ML-r2SCAN predicts that the interface between Ni3Sn4 and BeTe(110) has an energy per unit interface area of 0.94 J/m2.
ML-r2SCAN predicts that the interface between Ti5Ge3 and β-Ga2O3(-201) has an energy per unit interface area of -2.33 J/m2.
ML-r2SCAN predicts that the interface between V3Pd and InGaP2(001) has an energy per unit interface area of -0.13 J/m2.
ML-r2SCAN predicts that the interface between ErSb and AlSb(001) has an energy per unit interface area of 0.68 J/m2.
ML-r2SCAN predicts that the interface between Rh3Se8 and GaP(001) has an energy per unit interface area of 0.62 J/m2.
ML-r2SCAN gives the interface between LaPd5 and Si(111) an energy per unit interface area of -1.23 J/m2.
ML-r2SCAN gives the interface between VCoSi and In2AsP(110) an energy per unit interface area of 1.61 J/m2.
ML-r2SCAN gives the interface between NbNi3 and AlN(000-1) an energy per unit interface area of 2.45 J/m2.
ML-r2SCAN gives TiGa3 on Si(111), with segregated Mg an energy per unit interface area of 0.98 J/m2.
ML-r2SCAN predicts that YCu5 on SiGe(001) has an energy per unit interface area of 0.23 J/m2.
ML-r2SCAN predicts that the interface between LaSe and In2AsP(110) has an energy per unit interface area of 0.25 J/m2.
ML-r2SCAN predicts that the interface between LaTe and ZnS(001) has an energy per unit interface area of -0.73 J/m2.